ML-r2SCAN+U predicts that the (120) facet of BiCu<sub>2</sub>V<sub>2</sub>O<sub>8</sub> (space group P-1) (from the bulk band edges) has a VBM depth below vacuum of 6.4 eV.

ML-r2SCAN+rVV10 gives 1L-MoSi<sub>2</sub>N<sub>4</sub>/Ti<sub>3</sub>C<sub>2</sub>Cl<sub>2</sub> a W<sub>ad</sub> (unrelaxed) of 0.3 J m⁻².

ML-r²SCAN predicts that BiAlCeLi<sub>3</sub>As<sub>2</sub> (space group P2<sub>1</sub>) has a κ<sub>L</sub> (avg., isotopically pure, 300 K, r2SCAN-BTE) of 2.6 W m⁻¹ K⁻¹.

ML-r²SCAN gives Pr<sub>2</sub>K<sub>4</sub>TeSe<sub>2</sub>S<sub>4</sub> (space group P2) (temperature: 300) a κ<sub>L</sub> (avg., isotopically pure, 300 K, r2SCAN-BTE) of 1.2 W m⁻¹ K⁻¹.

ML-HSE gives amorphous As83La17 oxynitride with 37% N (remark: a learned potential made the glass) an estimated band gap including tail states of 3.4 eV.

ML-HSE predicts that Li vacancy in Li3LaBi2 (space group P-3m1) (remark: further charges may be stable) has a (0/-) CTL above the VBM of 0.0 eV.

ML-HSE predicts that Ba<sub>2</sub>SiTe<sub>2</sub>S<sub>2</sub> (space group P2<sub>1</sub>/m) has an estimated band gap of 2.3 eV.

ML-r2SCAN0 predicts that Ag<sub>2</sub>SF<sub>6</sub> (space group P4<sub>2</sub>/mnm) (remark: without LO-TO splitting) has a top zone-centre optical mode of 671 1/cm.

ML-r2SCAN with HSE06 band edges gives selenium on the fluorine site in HfAg<sub>2</sub>F<sub>6</sub> (space group P-62m) (in the growth that favours it most) (remark: further charges may be stable) a formation energy with the Fermi level at midgap of 3.4 eV.

ML-r2SCAN+rVV10 predicts that amorphous Hf73Zr19La8 oxide (remark: a learned potential made the glass) has a formation energy of -3.7 eV/atom.

ML-r2SCAN+rVV10 with HSE06 band edges predicts that orthorhombic AuSn<sub>4</sub>(001) on top of β-BeO<sub>2</sub>H<sub>2</sub>(101) (remark: this method failed a lab check) has a Φ<sub>Bn</sub> of 2.7 eV.

ML-r²SCAN predicts that Al<sub>2</sub>MgSi<sub>2</sub> (space group Pbam) has an orientation-averaged linear expansion coefficient α(300 K) of 13 ppm/K.

ML-r²SCAN predicts that ReRb<sub>3</sub>O<sub>5</sub> (space group P-43m) (remark: without LO-TO splitting) has a top zone-centre optical mode of 895 1/cm.

ML-r²SCAN predicts that the Cd_Sn + Sn_Cd antisite pair in SnCdP<sub>2</sub> (space group I-42d) (charge: 0) has a site-exchange energy for two neighboring atoms of 1.0 eV.

ML-r²SCAN predicts that amorphous Ti37Si32P18Hf13 oxide (remark: a learned potential made the glass) has a low-frequency dielectric constant of 10.

ML-r²SCAN gives Ni<sub>2</sub>MgMn (space group Fm-3m) a bare plasma frequency ω<sub>pl</sub> of 6.5 eV.